Rough figures, taken from calculations and perturbed at random.

Within the approximate HSE06 hybrid DFT approximation, the metastable ε(-/2-) − Ev for the vacancy–W complex (v(Hf)–W(Hf)) in m-hafnium dioxide (remark: W_Hf–v_Hf can rearrange into a lower defect) takes the value 1.0 eV.
For the H–N complex (H(i)–N(O)) in tetragonal rutile stannic oxide, approximate HSE06 hybrid DFT gives the metastable ε(3+/2+) − Ev as about -0.09 eV.
Approximate HSE06 hybrid DFT metastable ε(+/0) − Ev for the Li–S complex (Li(i)–S(O)) in alpha-quartz silicon dioxide (P3_221, no. 154) (remark: S_O–Li_i(+1) is lower with its parts further apart; the host may rearrange around S_O–Li_i(0)): 6.0 eV.
Density functional theory with approximate HSE06 hybrid DFT puts the metastable ε(0/-) − Ev for Zn on Ga's site next to a vacancy of As in zinc-blende GaAs (F-43m) at 1.18 eV.
Applied to the vacancy–Ga complex (v(Cd)–Ga(Cd)) in CdTe (cadmium telluride), approximate r2SCAN meta-GGA gives the metastable ε(+/0) − Ev as -0.10 eV.
In the case of the N–S complex (N(i)–S(O)) in baddeleyite-type hafnium dioxide (remark: S_O–N_i(+5) can rearrange into a lower defect; S_O–N_i(+5) may not be converged; S_O–N_i can rearrange into a lower defect; a level of S_O–N_i may be missing), the metastable ε(5+/4+) − Ev from approximate PBE0 is 1.78 eV.
For the W–Al complex (W(Hf)–Al(Hf)) in HfZrO4 (HZO) (Pc, no. 7, ordered alloy phase), the metastable ε(2-/3-) − Ev at the approximate HSE06 hybrid DFT level of theory is about 4.97 eV.
Estimated metastable ε(4-/5-) − Ev for the Zn–C complex (Zn(Al)–C(Al)) in corundum (aluminium oxide) (approximate r2SCAN meta-GGA): 6.3 eV.
For a missing Sc atom in cubic scandium(III) oxide, approximate PBE0 gives the metastable ε(-/2-) − Ev as 2.1 eV.
At the approximate HSE06 hybrid DFT level, the metastable ε(0/-) − Ev for Ca on La's site next to a vacancy of La in rhombohedral LaAlO3 (R-3c) (remark: the host may rearrange around Ca_La–v_La(0)) is about 0.69 eV.
For Ti on Hf's site next to interstitial O in monoclinic HfO2 (P21/c), the metastable ε(0/-) − Ev at the approximate r2SCAN meta-GGA level of theory is about 1.86 eV.
The approximate PBE0 result for the metastable ε(2-/3-) − Ev of C on O's site next to La on Zr's site in HfZrO4 (Pc, an ordered alloy) is 4.40 eV.
Question: For the vacancy–Ga complex (v(Cd)–Ga(Cd)) in CdTe (cadmium telluride), what is the metastable ε(0/-) − Ev in approximate r2SCAN meta-GGA? Answer: -0.07 eV.
Approximate r2SCAN meta-GGA puts the metastable ε(2+/+) − Ev for the P–Be complex (P(N)–Be(Ga)) in GaN (gallium(III) nitride) (remark: Be_Ga–P_N can rearrange into a lower defect) at about 0.03 eV.
The entry for a missing N atom in β-silicon nitride (P6_3/m, no. 176) records the approximate HSE06 hybrid DFT metastable ε(2+/+) − Ev as about 0.16 eV.
Within the approximate HSE06 hybrid DFT approximation, the metastable ε(-/2-) − Ev for Mg on B's site next to interstitial H in BN (F-43m) takes the value about 4.0 eV.
Within approximate HSE06 hybrid DFT, the metastable ε(+/0) − Ev for the S–Al complex (S(O)–Al(Hf)) in monoclinic hafnium dioxide (P2_1/c, no. 14) (remark: a level of Al_Hf–S_O may be missing) comes to 2.6 eV.
Turning to C on O's site next to Cl on O's site in beta-Ga2O3 (C2/m), the approximate HSE06 hybrid DFT metastable ε(+/0) − Ev amounts to about 3.83 eV.
